Estimates from a network trained on simulations for possibly hypothetical materials:

Q: What does ML-r2SCAN+U give for monoclinic Fr2HF5 (space group C2/c) (300 K)?
A: The median mean free path of heat-carrying phonons is 6.0 nm.

Task: estimate the ML-r2SCAN result for tetragonal CrTaO4 (chromium tantalum oxide) (space group I41md).
Answer: saturation magnetisation μ_0M_s 0.003 T

Task: estimate the ML-r2SCAN result for CaGa2Se2S2 (space group Cccm).
Answer: elastic constant C12 23 GPa

Task: estimate the ML-r2SCAN result for monoclinic Sr2PaO(PO4)2I (space group Pc).
Answer: electronic part of the polarisability (αel) 27.0 Å³ per formula unit

Task: estimate the ML-r2SCAN+U result for orthorhombic Sr2LiPtO6 (strontium lithium platinum oxide) (space group Cmce).
Answer: ħω_p (max) 1.40 eV

Q: What does ML-r2SCAN give for AlIn3Ga2N6 (space group P41212)?
A: The predicted slope of Eg versus the natural logarithm of volume is -5.05 eV.

Task: estimate the ML-r2SCAN result for CaRhPdSn2 (space group P4/nmm).
Answer: Debye characteristic temperature 237 K

Q: What does ML-r2SCAN give for Zn2HoRuO6 (space group P21/c) (at 300 K)?
A: The volumetric heat capacity at constant volume is 2.91 MJ/(m³ K).

Q: What does ML-r2SCAN give for monoclinic Dy8Sc5C12 (dysprosium scandium carbide) (space group C2/m)?
A: The elastic constant C44 is 58.0 GPa.

Q: What does ML-r2SCAN+rVV10 give for monoclinic Na5In3Ga2Te10 (sodium indium gallium telluride) (space group P2)?
A: The predicted lowest direct bandgap is 1.59 eV.

Q: What does ML-r2SCAN+U shifted to the HSE06 gap give for GdBrF2 (space group Cmcm)?
A: The long-wavelength birefringence is 0.084.

Task: estimate the ML-r2SCAN result for rhombohedral LaTaCO (space group R3m).
Answer: K/μ 1.93

Task: estimate the ML-r2SCAN result for trigonal intermetallic Pd3Ir4Ag2 (space group P3m1).
Answer: spin polarization ratio at the Fermi level -6 %

Q: What does ML-r2SCAN+rVV10 with HSE06 band edges give for LaNbO4(110) deposited on AlP(100)?
A: The conduction band lineup (LaNbO4 measured from AlP) is 0.29 eV.

Task: estimate the ML-r2SCAN+rVV10 and r2SCAN result for triclinic MgZnTe2 (magnesium zinc telluride) (space group P-1).
Answer: highest polar LO phonon frequency 294 cm-1

Task: estimate the ML-r2SCAN+U result for monoclinic VP2O7 (space group P21/c).
Answer: splitting between the top valence band and the next same-spin band 0.001 eV

Task: estimate the ML-r2SCAN+rVV10 result for Mn3H6ClN3Al2 (space group C2/c).
Answer: energy separation to the next conduction band 0.34 eV

Q: What does ML-r2SCAN+rVV10 give for tetragonal FrLiEr3Lu3In8 (space group P4/mmm)?
A: The 650 nm reflectance is 58.9 %.

Q: What does ML-r2SCAN give for trigonal Cu2Se3 (copper selenide) (space group P3221)?
A: The total magnetic moment per atom is 0.000 μB/atom.

Q: What does ML-HSE06 give for orthorhombic BaMg2O3 (barium magnesium oxide) (space group Immm)?
A: The n_max − n_min is 0.025.

Q: What does ML-r2SCAN give for monoclinic ZrMo2O8 (space group C2/c) (300 K)?
A: The anharmonic phonon line width in % of frequency (heat-capacity-weighted average) is 2.72.

Task: estimate the ML-r2SCAN+rVV10 shifted to the HSE06 gap result for orthorhombic CsAuThTe3 (cesium gold thorium telluride) (space group Cmcm).
Answer: n (E ∥ c, λ = 589 nm) 3.42

Task: estimate the ML-r2SCAN result for Rb4IrO4 (space group C2/m).
Answer: elastic constant C44 13.8 GPa

Task: estimate the ML-r2SCAN result for trigonal SrCaRu2O8 (strontium calcium ruthenium oxide) (space group P-3m1).
Answer: slope of Eg versus pressure -10 meV/GPa

Task: estimate the ML-r2SCAN result for orthorhombic intermetallic La2Pt8Sn (space group Amm2).
Answer: 650 nm reflectance 61.5 %

Q: What does ML-r2SCAN+rVV10 give for monoclinic AgSnSb2Se4 (space group P2/m)?
A: The predicted SOC-corrected band gap is 0.00 eV.

Task: estimate the ML-r2SCAN result for tetragonal SmGaGe (samarium gallium germanide) (space group I41md).
Answer: CIELAB lightness L* 76.2

Q: What does ML-r2SCAN give for rhombohedral intermetallic Pd6Ga (space group R-3m)?
A: The absorption cross section per particle volume (C_abs/V) for a small sphere immersed in water, 400 to 700 nm is 18.3 μm²/μm³.

Task: estimate the ML-r2SCAN and r2SCAN+rVV10 result for monoclinic Cs7Rb7MgSe8 (cesium rubidium magnesium selenide) (space group P2/m).
Answer: refractive index 1.88

Task: estimate the ML-r2SCAN result for monoclinic Zn3Co2HfO8 (zinc cobalt hafnium oxide) (space group C2/m).
Answer: theoretical density 6.84 g/cc

Q: What does ML-r2SCAN give for triclinic FeAs3 (iron arsenide) (space group P-1)?
A: The elastic constant C13 is 50 GPa.

Q: What does ML-r2SCAN give for triclinic Y2Rh5Zn2Sb (yttrium rhodium zinc antimonide) (space group P1)?
A: The resistivity–mean free path product along the best axis is 17.4 ×10⁻¹⁶ Ω m².